Neural-network predictions for materials that may not exist

When Ba4HfSe6 (space group R-3c) is calculated with ML-r2SCAN+rVV10, the Debye temperature Θ$_{D}$ based on the mean phonon frequency ⟨ω⟩ is 209 K.
We ran ML-r2SCAN+rVV10 on orthorhombic Ba$_{3}$AlS$_{4}$Cl (space group Pnma) and found that its Debye temperature Θ$_{D}$ based on the mean phonon frequency ⟨ω⟩ is 337 K.
We ran ML-DFT-r2SCAN on Nd(SO4)Cl (space group P21/c) and found that its Debye temperature Θ$_{D}$ based on the mean phonon frequency ⟨ω⟩ is 833 K.
When rhombohedral CrSb$_{3}$(PO$_{4}$)$_{6}$ (space group R3) is calculated with ML-DFT-r2SCAN, the Debye temperature Θ$_{D}$ based on the mean phonon frequency ⟨ω⟩ is 999 K.
When monoclinic Sr$_{2}$SiS$_{4}$ (space group P2$_{1}$/m) is calculated with ML-DFT-r2SCAN, the Debye temperature Θ$_{D}$ based on the mean phonon frequency ⟨ω⟩ is 421 K.
We ran ML-DFT-r2SCAN on tetragonal barium holmium niobate (space group I4/m) and found that its Debye temperature Θ$_{D}$ based on the mean phonon frequency ⟨ω⟩ is 531 K.
We ran ML-DFT-r2SCAN on cubic In$_{8}$Rh$_{4}$Si (space group Fd$\bar{3}$m) and found that its Debye temperature Θ$_{D}$ based on the mean phonon frequency ⟨ω⟩ is 249 K.
We ran ML-r2SCAN+rVV10 on rhombohedral HgAg$_{2}$F$_{6}$ (space group R3m) and found that its Debye temperature Θ$_{D}$ based on the mean phonon frequency ⟨ω⟩ is 391 K.
When orthorhombic Ra1 S4 Y2 (space group Cmcm) is calculated with ML-r2SCAN+rVV10, the Debye temperature Θ$_{D}$ based on the mean phonon frequency ⟨ω⟩ is 337 K.
We ran ML-r2SCAN+rVV10 on hexagonal Cs$_{3}$Lu$_{2}$I$_{9}$ (space group P6$_{3}$/mmc) and found that its Debye temperature Θ$_{D}$ based on the mean phonon frequency ⟨ω⟩ is 133 K.
When cubic LaCoSi (space group P2$_{1}$3) is calculated with ML-DFT-r2SCAN, the Debye temperature Θ$_{D}$ based on the mean phonon frequency ⟨ω⟩ is 367 K.
We ran ML-DFT-r2SCAN on triclinic Be$_{2}$Ag$_{6}$Sn$_{2}$Te$_{9}$S$_{3}$ (space group P$\bar{1}$) and found that its Debye temperature Θ$_{D}$ based on the mean phonon frequency ⟨ω⟩ is 273 K.
We ran ML-DFT-r2SCAN on orthorhombic ScHf$_{3}$Ir$_{2}$ (space group Pmc2$_{1}$) and found that its Debye temperature Θ$_{D}$ based on the mean phonon frequency ⟨ω⟩ is 243 K.
We ran ML-DFT-r2SCAN on triclinic Sc$_{2}$Cu(SO$_{4}$)$_{2}$(ReO$_{3}$)$_{2}$ (space group P$\bar{1}$) and found that its Debye temperature Θ$_{D}$ based on the mean phonon frequency ⟨ω⟩ is 847 K.
When NaInCl4 (space group P2/c) is calculated with ML-r2SCAN+rVV10, the Debye temperature Θ$_{D}$ based on the mean phonon frequency ⟨ω⟩ is 298 K.
When NaPrRuH6 (space group F-43m) is calculated with ML-DFT-r2SCAN, the Debye temperature Θ$_{D}$ based on the mean phonon frequency ⟨ω⟩ is 1492 K.